Surrogate-model predictions

Task: estimate the ML-predicted r2SCAN+rVV10 result for cubic MgS(100) grown on monoclinic NdSe2(100).
Answer: interface separation energy 0.42 J/m²

Q: What does ML-predicted r2SCAN+rVV10 give for hexagonal WC(11-20) grown on hexagonal MoN(11-20)?
A: The interface separation energy is 5.91 J/m².

Task: estimate the ML-predicted r2SCAN+rVV10 result for tetragonal TiAl3(001) grown on tetragonal Nb5Se4(110).
Answer: interface separation energy 1.97 J/m²

Q: What does ML-predicted r2SCAN+rVV10 give for Fm-3m SrS(100) on Pmna PdP2O6(010)?
A: The interface separation energy is 0.71 J/m².

Q: What does ML-predicted r2SCAN+rVV10 give for orthorhombic BaB2Se6(001) grown on cubic SrN2O6(110)?
A: The interface separation energy is 0.26 J/m².

Q: What does ML-predicted r2SCAN+rVV10 give for hexagonal Zr3Al3C5(0001) grown on monoclinic ZnWO4(110) (remark: this method failed a lab check: work of separation)?
A: The interface separation energy is 2.7 J/m².

Q: What does ML-predicted r2SCAN+rVV10 give for cubic VIr3(100) grown on hexagonal Ti3SiC2(0001)?
A: The interface separation energy is 6.3 J/m².

Q: What does ML-predicted r2SCAN+rVV10 give for tetragonal Y2Ge2O7(001) grown on cubic Rb2PtCl6(100)?
A: The interface separation energy is 0.62 J/m².

Q: What does ML-predicted r2SCAN+rVV10 give for orthorhombic Ru4Si3(001) grown on tetragonal AgGaS2(110) (remark: this method failed a lab check: work of separation)?
A: The interface separation energy is 1.81 J/m².

Task: estimate the ML-predicted r2SCAN+rVV10 result for orthorhombic Ta5B6(010) grown on cubic CaF2(110) (remark: this method failed a lab check: work of separation).
Answer: interface separation energy 0.65 J/m²

Q: What does ML-predicted r2SCAN+rVV10 give for cubic V3Sb(110) grown on cubic Lu2Ti2O7(110) (remark: this method failed a lab check: work of separation)?
A: The interface separation energy is 2.39 J/m².

Task: estimate the ML-predicted r2SCAN+rVV10 result for hexagonal Nb2AlC(0001) grown on cubic Be2C(111) (remark: this method failed a lab check: work of separation).
Answer: interface separation energy 4.56 J/m²

Task: estimate the ML-predicted r2SCAN+rVV10 result for hexagonal TiB2(10-11) grown on hexagonal CrSb(10-10).
Answer: interface separation energy 2.53 J/m²

Q: What does ML-predicted r2SCAN+rVV10 give for cubic HoTl(100) grown on cubic ErSb(100)?
A: The interface separation energy is 1.8 J/m².

Q: What does ML-predicted r2SCAN+rVV10 give for cubic HfMo2(100) grown on orthorhombic IrSi(011)?
A: The interface separation energy is 4.56 J/m².

Q: What does ML-predicted r2SCAN+rVV10 give for cubic Lu2Sn2O7(110) grown on cubic CsAu(110)?
A: The interface separation energy is 0.85 J/m².